Approximate values from a learned model for known or invented materials (not calculations)

Task: estimate the ML-r²SCAN result for a neutral V_W center in Cr3W [Fm-3m, no. 225] (W-rich).
Answer: formation energy 3.22 eV

Task: estimate the ML-r²SCAN result for a neutral V_Se center in RbPrZnSe3 [Cmcm, no. 63] (Se-rich).
Answer: formation energy 3.35 eV

Task: estimate the ML-r²SCAN result for a neutral V_Ta center in Y3Ta3Fe5GeB12 [P-1, no. 2] (Ta-rich).
Answer: formation energy 3.83 eV

Q: What does ML-r²SCAN give for a neutral V_O center in YScO3 [Pnma, no. 62] (O-rich)?
A: The formation energy is 7.07 eV.

Task: estimate the ML-r²SCAN result for a neutral N vacancy in Sc2ZrN2Se [P-3m1] (N-rich).
Answer: formation energy 4.14 eV

Task: estimate the ML-r²SCAN result for a neutral Vac_O center in Cu2MnV3(PO4)6 [P1, no. 1] (O-rich).
Answer: formation energy 2.50 eV

Task: estimate the ML-r²SCAN result for a neutral V_As center in OsAs3 [Im-3, no. 204] (As-rich).
Answer: formation energy 3.09 eV

Q: What does ML-r²SCAN give for a neutral V_C center in Y2MgC2 [I4/mmm, no. 139] (C-rich)?
A: The formation energy is 0.88 eV.